Approximate values: calculated results with some random noise added.

In approximate hybrid DFT (HSE06), the 3D migration barrier associated with Br migration by the interstitial mechanism in BeO (P63mc, wurtzite, charge -1) is about 2.88 eV.
According to approximate r²SCAN+rVV10 with HSE06 band edges, the valence band offset ΔE$_{v}$ (positive if lower in WSSe) for a vertical WSSe/Mo$_{x}$W$_{1-x}$Te$_{2}$ (x = 0.75) heterostructure of monolayers (remark: this method failed a lab check: barrier for holes) equals about -0.28 eV.
For a vertical BiITe/WS$_{2}$ heterostructure of monolayers, we find the approximate r²SCAN+rVV10 with HSE06 band edges conduction band offset ΔE$_{c}$ (positive if lower in WS$_{2}$) to be -0.7 eV.
The approximate r²SCAN+rVV10 with HSE06 band edges number for the n-type Schottky barrier of an orthorhombic Pt$_{3}$Ge$_{2}$(100) contact on rhombohedral BaGeF$_{6}$(10$\bar{1}$0) (remark: this method failed a lab check: a barrier's change between two metals on one substrate) is about 2.55 eV.
